A fitted model's guesses (not calculations)

Within ML-r2SCAN+rVV10, an YB4(100)/BaCu2O2(100) stack (remark: this method failed a lab check) is found to have a W_sep of 2.28 J/m^2.

La(111) on top of Zr-terminated orthorhombic perovskite-type CaZrO3(010) was studied in ML-r2SCAN+rVV10 (remark: this method failed a lab check), where its W_sep equals 1.75 J/m^2.